A machine-learned model estimated all of the following values to approximate the stated functional; they are not calculations or measurements. Some random noise has been added.

Within estimated HSE06, the total binding energy (neutral cluster relative to all its separate neutral parts, positive if bound) for a monovacancy with three Te and one Be substituted in its first shell in silicon comes to about 10.5 eV.
The energy of segregation (dopant at the optimal interface site minus dopant in the semiconductor) that estimated r2SCAN assigns to the Co_i defect at the buried interface of Cr3Si-covered Si(001) (remark: an idealized interface) is -3.0 eV.
Turning to C on the Te sublattice with S substituting for Te as its nearest neighbour in zinc-blende CdTe, the estimated HSE06 binding energy (drop in energy from two distant neutral defects to one neutral pair) amounts to 0.0 eV.
Estimated r2SCAN puts the relaxed film-substrate work of separation for an overlayer of Pb(001) on N-ended Ti3AlN(001) (antiperovskite structure) with Cl at an areal density of 4.5 nm^-2 at the buried interface (remark: not checked against measurements) at 0.1 J/m2.
Within estimated r2SCAN, the interface segregation energy for Ga on a host lattice site at the interface of Si(001) with an overlayer of V3Ir (relaxed from COD 1523683) (remark: an idealized interface) comes to about -0.9 eV.
For Ag at an interstitial site placed at the amorphous SnO2-on-Si(001) interface (remark: an idealized interface; a learned potential made the glass), we find the estimated r2SCAN interfacial segregation energy to be -2.20 eV.
With estimated HSE06, the capture energy (drop in energy on adding one neutral interstitial to the neutral cluster) for an interstitial Mo atom trapped by the vacancy-centred Zn3V cluster in Si is 2.3 eV.
The relaxed separation work (lower of the values for leaving the impurity on the film or on the substrate) for the In(101)/rock salt-type TiN(110) interface with 8.6e14 F atoms per square centimetre (remark: not checked against measurements), according to estimated r2SCAN, is about 0.07 J/m2.
Method: estimated HSE06; property: pair stabilization energy (energy saved by combining two neutral defects into a neutral complex); structure: a complex of the O vacancy and an extra Al atom between lattice sites at nearest-neighbour separation in Si2N2O (Cmc21); value: about 2.7 eV.
Within estimated HSE06, the defect-pair binding energy (all species neutral, positive for attraction) for the nearest-neighbour configuration of Ag on the Ge sublattice and one Ta atom in place of a host Si atom in SiGe comes to 1.56 eV.
If estimated HSE06 is used for the nearest-neighbour pair of Cu substituting for Ge and a single Ni atom replacing Ge in germanium, the resulting binding energy (neutral pair relative to its separate neutral parts, positive if bound) is 0.1 eV.
The estimated HSE06 value of the binding energy for a pair of adjacent defects in GaP comprising an interstitial Cr atom and a single Pd interstitial (remark: all defects neutral) is about 0.94 eV.
Estimated HSE06 | the nearest-neighbour pair of interstitial Cu and the Zn_i defect in SiGe, ordered as zinc blende (the real alloy is random) | binding energy (energy released when two neutral defects form a neutral pair) | 0.71 eV
In this work, the pair binding strength (energy by which the neutral pair lies below its separate neutral constituents) for a vacancy on the Sr sublattice as a nearest neighbour of Ni occupying one Ti site in tetragonal SrTiO3 at the estimated HSE06 level is about -0.7 eV.
Estimated r2SCAN+rVV10 | an overlayer of Ru(0001) on zircon-type YVO4(100) with 0.14 ML of Ti at the buried interface (remark: this method failed a lab check: a work of adhesion's change between two substrates) | impurity-modified work of separation | 1.4 J/m²
Question: For one Zn atom in an interstitial position at the interface of Lu3Si5 on Ge(111) (remark: an idealized interface), what is the segregation energy (negative when the best interface site is more stable than a site inside the semiconductor) in estimated r2SCAN? Answer: about -1.70 eV.
